Rough figures, taken from calculations and perturbed at random

The F_O-H_i pair in crystalline InGaZnO4, with Ga and Zn ordered in rows was studied in approximate HSE06, where its binding energy (positive if they attract) (F_O(+1) + H_i(+1) → F_O–H_i(+2)) equals -0.1 eV.

Within approximate HSE06, the nearest-neighbour configuration of As at a site normally held by B and Si at a site normally held by B in zinc-blende BAs is found to have a defect-pair binding energy for As_B(+2) + Si_B(+1) → As_B–Si_B(+3) of -0.91 eV.

The 1NN complex of one C atom in place of a host N atom with C substituting for N in wurtzite AlN [P63mc] was studied in approximate HSE06, where its pair binding energy (C_N(-1) + C_N(-1) → C_N–C_N(-2)) equals -0.72 eV.

Within approximate HSE06, a nearest-neighbor pair of P replacing a N atom and Be replacing a Ga atom in wurtzite GaN (remark: Be_Ga–P_N can rearrange into a lower defect) is found to have a binding energy of the +1 complex of 1.85 eV.

A complex of the W-on-Hf substitution and a single Hf vacancy at nearest-neighbour separation in Hf0.5Zr0.5O2 in hafnia's polar orthorhombic form, with Hf and Zr in alternate (001) planes was studied in approximate HSE06 (remark: W_Hf–v_Hf(-5) may not be converged; W_Hf–v_Hf can rearrange into a lower defect; v_Hf can rearrange into a lower defect; a level of W_Hf–v_Hf may be missing), where its energy lowering upon pairing, W_Hf(-1) + v_Hf(-4) → W_Hf–v_Hf(-5) equals -0.15 eV.

Within approximate HSE06, a H interstitial beside a Hf vacancy in monoclinic HfO2 (remark: the host may rearrange around v_Hf–H_i(+1); v_Hf(+1) can rearrange into a lower defect; the host may rearrange around v_Hf(+1); a lower state of v_Hf(+1) may be missing) is found to have a binding energy (Fermi level at the host's own trapped hole's level) of 0.8 eV.

Within approximate HSE06, a vacancy of Hf next to interstitial H in hafnon, HfSiO4 (remark: the host may rearrange around v_Hf–H_i(+1)) is found to have a binding energy of the +1 complex of 2.05 eV.

Within approximate HSE06, a single Mg atom replacing Ga adjacent to In on the Ga sublattice in monoclinic Ga2O3 is found to have a binding energy of the neutral pair of -0.1 eV.

One N atom in place of a host O atom immediately neighbouring N at a site normally held by O in wurtzite ZnO was studied in approximate HSE06, where its pair binding energy at total charge -2 equals 0.1 eV.

Within approximate HSE06, Ge on Si's site next to Ti on Si's site in β-Si3N4 is found to have an equilibrium binding energy at mid-gap of 0.09 eV.

Mg occupying one Al site next to C substituting for O in α-Al2O3 was studied in approximate HSE06 (remark: C_O–Mg_Al(-3) has rearranged away from the named sites), where its defect-pair binding energy for C_O(-2) + Mg_Al(-1) → C_O–Mg_Al(-3) equals -0.59 eV.

Sr on Zr's site next to interstitial H in monoclinic ZrO2 [P21/c] was studied in approximate HSE06, where its energy gain upon Sr_Zr(-2) + H_i(-1) → Sr_Zr–H_i(-3) equals -0.13 eV.

Within approximate HSE06, Nb substituting for Ti and the Mg_Ti substitutional defect on neighbouring sites in anatase TiO2 [I41/amd] is found to have a binding energy (positive if they attract) (between neutral defects) of 2.17 eV.

Within approximate HSE06, Cl on Te's site next to Ga on Cd's site in zinc-blende CdTe is found to have a binding energy associated with Cl_Te(+1) + Ga_Cd(+1) + 2 e⁻ → Cl_Te–Ga_Cd(0) of 0.98 eV.

The V_B-V_N complex in h-BN [P63/mmc] was studied in approximate HSE06 (remark: the host may rearrange around v_B–v_N(-2); v_B can rearrange into a lower defect), where its binding energy for v_B(-2) + v_N(0) → v_B–v_N(-2) equals 5.74 eV.

Within approximate HSE06, the N_P-P_In complex in zinc-blende InP [F-43m] is found to have a pair binding energy for a Fermi level at mid-gap of 0.22 eV.